Predictions of a model fitted to DFT

[ML-r2SCAN+U] MnLa2TeO8 (Cmmm, orthorhombic), (112) face: surface energy σ = 0.86 J m-2
[ML-r2SCAN+rVV10] TlInCl4 (R3m, rhombohedral): electron effective mass m* = 0.93 mₑ
[ML-r²SCAN] ZnGaFeSiN4 (Pc): elastic shear modulus = 99 GPa
[ML-r²SCAN] Li3CaSbO5 (P-1, triclinic): electron effective mass m* = 0.57 mₑ
[ML-r²SCAN] Na2CuScF7 (Pnma, orthorhombic), neutral fluorine vacancy (V_F), F-rich: defect formation energy = 4.05 eV
[ML-r²SCAN] Br dissolved in Al at 450 K: ΔG_seg (bulk → GB) = -1.65 eV
[ML-r²SCAN] AlHf2TaO8 (P-3m1, trigonal): hole effective mass m_p* = 2.10 mₑ
[ML-HSE] Ti8Si16O47Se (P1, triclinic): formation energy per atom = -2.92 eV/atom
[ML-r2SCAN+rVV10] Fr3Sb2 (C2/c, monoclinic), (001) face: workfunction = 1.83 eV
[ML-r²SCAN] Lu2TiO5 (Pnma, orthorhombic): static dielectric constant κ = 15.9
[ML-r2SCAN+U] CuAm5O9 (P2_1/c, monoclinic): elastic shear modulus = 55 GPa
[ML-HSE] Cu2GaFeSe4 (Pc), F on Se's site (remark: further charges may be stable): charge-state transition level (+1/0) referenced to the VBM = 0.85 eV
[ML-r2SCAN+rVV10] Na6MgCo3Te7 (Ibam, orthorhombic): electron effective mass m* = 8.3 mₑ
[ML-r2SCAN, from the Fermi surface] YPt2Ag (P63/mmc): directionally averaged Drude plasma energy = 4.24 eV
[ML-HSE] SrCd2Nb2O8 (R-3, rhombohedral), (01-15) face, from the bulk band edges: ionization energy = 8.10 eV
[ML-r2SCAN+rVV10] BiPO4(10-10) (P3_121)/GeS(100) (Pnma) junction (remark: this method failed a lab check): work of separation (WoS) = 0.19 J m-2
[ML-r²SCAN] BHO (P4_2/mmc, tetragonal): ion-clamped dielectric constant (r²SCAN) = 2.71
[ML-HSE06 + spin-orbit coupling] K6MnSb5S12 (C2, monoclinic): hole effective mass m_p* = 3.6 mₑ
[ML-r2SCAN+rVV10] two-layer GeI2 slab (remark: this method failed a lab check): reversible work of separation per unit interface area = 0.202 J m-2
[ML-r²SCAN] glassy Ni81W8B11 (remark: a learned potential made the glass): mass density ρ_m = 10.05 g cm⁻³
[ML-r²SCAN] CoNi5Pt2 (I4/mmm), Pt and Ni on each other's sites, charge: 0: energy cost of swapping two nearby atoms = 0.11 eV
[ML-r2SCAN+rVV10] Ba0.69La0.31O0.84N0.21 glass (remark: a learned potential made the glass): energy of formation = -2.55 eV/atom
[ML-r2SCAN+rVV10] I41md NbP(001) on F-43m GaP(110) (remark: this method failed a lab check): work of separation (WoS) = 2.93 J m-2
[ML-r2SCAN+rVV10] Tm2YO3ClF2 (P4/nmm, tetragonal): elastic shear modulus = 55 GPa
[an ML model of a dielectric-dependent hybrid + spin-orbit coupling] SrZr0.5Hf0.5O3/AgTa0.5Nb0.5O3 heterojunction on a (001) PrScO3 substrate (remark: this method failed a lab check): conduction band step from SrZr0.5Hf0.5O3 to AgTa0.5Nb0.5O3 = -2.31 eV
[ML-HSE] ordered Ca3Zr0.25Ti1.75P4Rh2 (P3m1, trigonal): predicted band gap E_g = 0.00 eV
[ML-r²SCAN] GdRu2NP (Cmcm, orthorhombic): intraband plasma frequency = 3.25 eV
[ML-r2SCAN with hybrid band edges] a-B0.8Hf0.2O1.37N0.15/GaAs gate stack (remark: a learned potential made the glass; this method failed a lab check): conduction band step from GaAs to B0.8Hf0.2O1.37N0.15 = 3.33 eV
[ML-r²SCAN] Hg5Zn7S12 (P2_1, monoclinic): hole effective mass m_p* = 1.12 mₑ
[ML-r2SCAN+rVV10] Cu6Be6S5Se7 (P1, triclinic), (11-1) face: surface energy σ = 0.64 J m-2
[ML-r2SCAN with HSE06 band edges] HfGe2–diamond(001) interface (remark: this method failed a lab check): E_c − E_F at the interface = 3.96 eV
[ML-r²SCAN] La2Pd2In3Sn (Cm, monoclinic): bulk modulus B = 77 GPa